ML estimates for possibly hypothetical materials (not first-principles results)

When Tl<sub>2</sub>CoSr [Cmcm] is calculated with ML-r²SCAN, the unscreened free-electron (Drude) plasma energy is 3.21 eV.
We ran ML-r²SCAN on AlGaPtRu [F-43m] and found that its unscreened free-electron (Drude) plasma energy is 4.49 eV.
When IrCr<sub>4</sub>Nb<sub>4</sub>LaC<sub>7</sub> [Cmcm] is calculated with ML-r²SCAN, the unscreened free-electron (Drude) plasma energy is 2.13 eV.
When Al<sub>2</sub>Mg<sub>3</sub>Sc [P6<sub>3</sub>/mmc] is calculated with ML-r²SCAN, the unscreened free-electron (Drude) plasma energy is 4.62 eV.
We ran ML-r²SCAN on Au<sub>4</sub>CuSr [P4/nmm] and found that its unscreened free-electron (Drude) plasma energy is 5.05 eV.
When AlNi<sub>3</sub>Hf<sub>2</sub> [P4mm] is calculated with ML-r²SCAN, the unscreened free-electron (Drude) plasma energy is 3.46 eV.
We ran ML-r²SCAN on ScAsO [P4/nmm] and found that its unscreened free-electron (Drude) plasma energy is 5.70 eV.
We ran ML-r²SCAN on CaPdAuGe2 [I-4m2] and found that its unscreened free-electron (Drude) plasma energy is 5.57 eV.
When HfZr3N2 [P-3m1] is calculated with ML-r2SCAN+rVV10, the unscreened free-electron (Drude) plasma energy is 3.19 eV.
When TiMnIr2 [P4/mmm] is calculated with ML-r²SCAN, the unscreened free-electron (Drude) plasma energy is 3.71 eV.
We ran ML-r²SCAN on Co<sub>6</sub>AuLa [P4/mmm] and found that its unscreened free-electron (Drude) plasma energy is 3.72 eV.
When Ta<sub>8</sub>W<sub>3</sub>V [Immm] is calculated with ML-r²SCAN, the unscreened free-electron (Drude) plasma energy is 5.92 eV.
When MoZn<sub>4</sub>Nb<sub>3</sub>Ti<sub>4</sub> [P-3m1] is calculated with ML-r²SCAN, the unscreened free-electron (Drude) plasma energy is 2.87 eV.
We ran ML-r²SCAN on Ca7Ga3N2 [Cmmm] and found that its unscreened free-electron (Drude) plasma energy is 2.95 eV.
We ran ML-r²SCAN on Sr2Y3MgNbZn3Pt2 [P3] and found that its unscreened free-electron (Drude) plasma energy is 2.04 eV.
We ran ML-r²SCAN on Ga<sub>2</sub>Y<sub>2</sub>Sr [P4/nmm] and found that its unscreened free-electron (Drude) plasma energy is 2.33 eV.
We ran ML-r²SCAN on Au<sub>2</sub>Pd<sub>9</sub>Mo<sub>3</sub>In<sub>4</sub> [P6<sub>3</sub>/mmc] and found that its unscreened free-electron (Drude) plasma energy is 3.07 eV.
When Bi<sub>3</sub>In<sub>16</sub>As<sub>9</sub>N<sub>4</sub> [I4/mcm] is calculated with ML-r2SCAN+rVV10, the unscreened free-electron (Drude) plasma energy is 1.63 eV.
We ran ML-r²SCAN on Cr3Cu2 [I4/mmm] and found that its unscreened free-electron (Drude) plasma energy is 2.78 eV.
We ran ML-r²SCAN on Zn<sub>2</sub>Rh<sub>4</sub>CoGe [P4/mmm] and found that its unscreened free-electron (Drude) plasma energy is 4.17 eV.
We ran ML-r²SCAN on CoFe<sub>2</sub>MnSr<sub>2</sub>Si<sub>4</sub> [R-3m] and found that its unscreened free-electron (Drude) plasma energy is 2.39 eV.
We ran ML-r²SCAN on YTe<sub>4</sub>CuIn<sub>2</sub> [R-3m] and found that its unscreened free-electron (Drude) plasma energy is 2.14 eV.
When Pt<sub>2</sub>PdZn<sub>2</sub>Ti [R-3m] is calculated with ML-r²SCAN, the unscreened free-electron (Drude) plasma energy is 4.03 eV.
When TcW<sub>5</sub>As<sub>12</sub> [P3m1] is calculated with ML-r²SCAN, the unscreened free-electron (Drude) plasma energy is 1.71 eV.